ML estimates for known or invented materials (not simulated directly)

Calculations on In<sub>2</sub>Ir<sub>4</sub>Ta<sub>3</sub>Sb<sub>3</sub> (space group R3m) with ML-G0W0 with spin-orbit coupling yield an estimated bandgap of 0.98 eV.